Values estimated by a neural network for materials that may not exist

Calculations on Au and Mo on each other's sites in Au2Mo (space group I4/mmm) (charge: 0) with ML-r2SCAN yield a formation energy of a close antisite pair of 1.70 eV.
With ML-r2SCAN, we obtain for Ni and Ge on each other's sites in Ga2GeNi2 (space group P-3m1) (charge: 0) a formation energy of a close antisite pair of 1.73 eV.
Calculations on Li and Ru on each other's sites in Li2O6RuTe (space group Pnn2) (charge: 0) with ML-r2SCAN yield a formation energy of a close antisite pair of 1.61 eV.
With ML-r2SCAN, we obtain for Ga and Zr on each other's sites in GaZr (space group I4_1/amd) (charge: 0) a formation energy of a close antisite pair of 3.99 eV.
Calculations on Cr and Nb on each other's sites in CrNb3Se6 (space group P6_322) (charge: 0) with ML-r2SCAN yield a formation energy of a close antisite pair of 1.86 eV.
With ML-r2SCAN, we obtain for Ga and Zn on each other's sites in Ga3Li4Zn (space group I4/mmm) (charge: 0) a formation energy of a close antisite pair of 0.05 eV.
With ML-r2SCAN, we obtain for Al and Zn on each other's sites in Ag3AlLa2Zn4 (space group P-4m2) (charge: 0) a formation energy of a close antisite pair of -0.22 eV.
With ML-r2SCAN, we obtain for Fe and Al on each other's sites in Al10Fe7SrZn6 (space group P-3m1) (charge: 0) a formation energy of a close antisite pair of 0.59 eV.
With ML-r2SCAN, we obtain for Zn and Ga on each other's sites in Zn6PtGa2 (space group C2/c) (charge: 0) a formation energy of a close antisite pair of -0.01 eV.
With ML-r2SCAN, we obtain for Ba and Bi on each other's sites in Ba3Bi4Hf4K5O24 (space group P-42m) (charge: 0) a formation energy of a close antisite pair of 3.39 eV.
Calculations on Pd and Ni on each other's sites in HfGaNi2Pd12 (space group Pmm2) (charge: 0) with ML-r2SCAN yield a formation energy of a close antisite pair of -0.05 eV.
With ML-r2SCAN, we obtain for Ge and Zn on each other's sites in melilite-type Ba2Ge2OS6Zn (charge: 0) a formation energy of a close antisite pair of 1.65 eV.